A fitted model's guesses (not first-principles results):

## interface between NbIr and H-terminated diamond(111)
ML-r2SCAN results
interfacial energy: 1.46 J m⁻²